Output of a DFT surrogate for possibly hypothetical materials (not calculations):

With ML-HSEsol, we obtain for CaSr2O2I2 (P1) an estimated band gap of 4.7 eV.
With ML-hybrid DFT (HSE06), we obtain for AlMoAsW (Ama2) an estimated band gap of 0.0 eV.
Calculations on NbFeO2F4 (P3m1) with ML-r²SCAN+U+rVV10 yield an estimated band gap of 3.2 eV.
Calculations on PaLiSb2 (R-3m) with ML-r²SCAN+rVV10 yield a formation energy of -0.6 eV/atom.
With ML-r²SCAN with HSE06 band edges, we obtain for an indium atom occupying an aluminum lattice site in Al2Sr3P4 (C2/c) (remark: further charges may be stable) a transition level above valence band (0/-1) of 2.1 eV.
With ML-r²SCAN with HSE06 band edges, we obtain for an InBi contact on α-Ga2O3 (0001) (remark: this method failed a lab check) an electron barrier of 1.6 eV.
Calculations on melt-quenched amorphous Si-Mg-Y-Ti-O (cation ratio Si:Mg:Y:Ti = 63:23:8:6) with ML-DFT (r2SCAN) (remark: a learned potential made the glass) yield an estimated gap with tail states of 3.4 eV.
With ML-DFT (r2SCAN), we obtain for LiLaCaS3 (Cmcm) a formation energy of -2.2 eV/atom.
With ML-DFT (r2SCAN), we obtain for Ta10Nb5BeBi2 (P4/mmm) a bulk modulus of 113 GPa.
With an ML model of a learned potential, we obtain for amorphous Al66Si31La3 oxynitride with 26% N a density of 3.0 g/cm³.
Calculations on Zr5Te4 (110) deposited on PbCl2 (100) with ML-r²SCAN+rVV10 (remark: this method failed a lab check) yield a work of separation of 0.6 J/m².
Calculations on Ca2O2H2ICl (R3) with ML-hybrid DFT (HSE06) yield an estimated band gap of 5.2 eV.
Calculations on amorphous Zr80P12Al8 oxynitride with 48% N with ML-r²SCAN+rVV10 (remark: a learned potential made the glass) yield a density of 5.2 g/cm³.
With ML-r²SCAN+rVV10 with HSE06 band edges, we obtain for Sb(0001) on MgWO4(−111) (wolframite structure) an electron barrier of 0.7 eV.
With ML-DFT (r2SCAN), we obtain for a neutral zinc vacancy defect in ZnSiAs2 (I-42d) (Zn-rich limit) a formation energy of 2.5 eV.
Calculations on TiSb2 (110) deposited on SnS2 (0001) with ML-r²SCAN+rVV10 (remark: this method failed a lab check) yield a work of separation of 0.9 J/m².